Output of a DFT surrogate (not simulated directly):

PaSb3S12O4 in P3, No. 143 | ML-r²SCAN | G 8 GPa